ML-r²SCAN+rVV10 predicts that dilute O at a substitutional site (O_C) in C (carbon) [R3̄m] has a heat of solution from its element of 2.93 eV.
ML-hybrid DFT (HSE06) predicts that In₄CuPdSr₂ [Amm2] has a predicted band gap of 0.00 eV.
ML-DFT (r2SCAN) predicts that Ni₁₆Ti₃Y₉P₆O₂ [C2/m] has a bulk modulus of 145 GPa.
ML-DFT-PBEsol predicts that GeCu [P6₃/mmc] has a phonon-limited resistivity at 300 K of 8.2 μΩ cm.
ML-r²SCAN+rVV10 gives monolayer Sb₂Te₃ contacted by ZrN(100) a unrelaxed work of separation of 1.27 J/m².
ML-r²SCAN+U predicts that GdNaCs₂HF₅ [Amm2] has a formation energy of -3.05 eV per atom.
ML-hybrid DFT (HSE06) gives Sr2TiO(AsO4)2 [I4mm] a predicted band gap of 4.29 eV.
ML-r²SCAN+rVV10 gives monolayer SnO on Al(110) a unrelaxed work of separation of 0.63 J/m².
ML-DFT (r2SCAN) predicts that a neutral Ni vacancy in La2Sc8Ni11Hg10 [P-3m1] (Ni-rich) has a formation energy of 0.42 eV.
ML-DD-r²SCANH with spin-orbit coupling gives CsGe₇Bi₆AuS₁₉ [Pc] a predicted band gap of 1.92 eV.
ML-r²SCAN+rVV10 predicts that amorphous Sn₂₅.₅Ga₉.₄O₆₅.₁ (remark: a learned potential made the glass) has a density of 6.32 g/cm³.
ML-r²SCAN+rVV10 predicts that the (0001) facet of TaTe₂ (tantalum ditelluride) [P6₃/mmc] has a work function of 5.02 eV.
ML-DFT (r2SCAN) predicts that the (105) facet of ordered ScZr₀.₄Hf₀.₆Os₂ [I4/mmm] has a surface energy of 2.83 J/m².
ML-DFT (r2SCAN) predicts that Pb3Mo on amorphous ZrO2 (remark: a learned potential made the glass; this method failed a lab check) has an effective work function of 4.14 eV.
ML-r²SCAN+rVV10 predicts that Fm-3m Rh(111) on F-43m BeS(110) (remark: this method failed a lab check) has a work of separation of 1.57 J/m².
ML-r²SCAN+rVV10 with HSE06 band edges predicts that a film of RuAl(110) on rutile-structured SnO₂(100) has an electron barrier of -0.36 eV.
ML-DFT (r2SCAN) gives OsBeSr₅RbO₉ [P4̄2m] a hole mass of 8.7 m_e.
ML-HSE06 + spin-orbit coupling gives GaAs/Al0.625Ga0.375As0.25Sb0.75 on GaAs(001) (remark: this method failed a lab check) a hole barrier from the first layer into the second of -0.67 eV.
ML-DFT (r2SCAN) gives Ag₂Sr₂MgSb₇ [R3̄m] a bulk modulus of 45.1 GPa.
ML-r²SCAN+rVV10 predicts that amorphous Hf–Al–Si–O–N (20.8 at.% Hf, 10.2 at.% Al, 5.5 at.% Si, 54.6 at.% O and 8.9 at.% N) (remark: a learned potential made the glass) has a Young's modulus of 147 GPa.
ML-RPBE gives the (100) facet of Ag₆YO₈Cl [Fm3̄m] an adsorption energy of N by RPBE of 1.95 eV.
ML-r²SCAN+rVV10 gives Bi₃Sn₃Ba₁₂As₂ [P2₁/c] a hole mass of 3.06 m_e.
an ML model of the study of adsorption in HSE06 (starting from r²SCAN's structures) gives the (101) facet of PtSr₂Ge₂ [Immm] an adsorption energy of H by HSE06 of -0.54 eV.
ML-DFT (r2SCAN) predicts that amorphous SbSeS (atomic ratio Sb:Se:S = 45:27:28) (remark: a learned potential made the glass) has a static dielectric constant of 25.6.